These calculated values have been blurred a little, so none is exact

Crystal	Symmetry	System	Functional	(-1/-3) level measured from the valence band maximum [eV]
monoclinic HfO2	P21/c	Ca-on-Hf substitution with an extra H atom between lattice sites as its nearest neighbour	approximate HSE06	4.68